Approximate values from a learned model:

Calculations on Lu4Ta11ReO36 (P1) (temperature: 300) with ML-r2SCAN meta-GGA yield a mean κ_lat at 300 K with no phonon–isotope scattering (r2SCAN phonon BTE) of 3.7 W/m·K.
With ML-r2SCAN meta-GGA, we obtain for glassy B55Co41P4 (remark: a learned potential made the glass) a density ρ of 6.70 g/cc.
With ML-r2SCAN with HSE06's shift, we obtain for glassy Te81S10Sn9 (remark: a learned potential made the glass; this method failed a lab check) an estimated Tauc-plot optical bandgap of 0.38 eV.
With an ML model of a dielectric-dependent hybrid + spin-orbit coupling, we obtain for β-(AlxGa1−x)2O3 (x = 0.625)/β-Ga2O3, strained to β-Ga2O3 (001) (remark: this method failed a lab check) a conduction band offset Ec(β-Ga2O3) − Ec(β-Al1.25Ga0.75O3) of -1.10 eV.
Calculations on an In-on-Zn antisite in AgZnInTe3 (Cm) (in the growth that favours it most) with ML-r2SCAN+rVV10 with HSE06 band edges (remark: further charges may be stable) yield a ΔHf (EF = E_VBM + Eg/2) of 0.31 eV.
Calculations on LaLi2 (P-3m1) with ML-rev-vdW-DF2 yield a formation energy per atom of 0.02 eV atom⁻¹.
Calculations on 1L-GeS on a Sb(01-12) electrode with ML-r2SCAN+rVV10 with HSE06 band edges (remark: this method failed a lab check) yield an Ec − EF at the interface of 1.14 eV.
Calculations on Cu at an interstitial site in indium phosphide (InP) (F-43m) with an ML model of the study of a defect (r2SCAN, against HSE06's band edges) (remark: further charges may be stable) yield an E_form (mid-gap Fermi level, growth conditions favoring the defect) of 1.06 eV.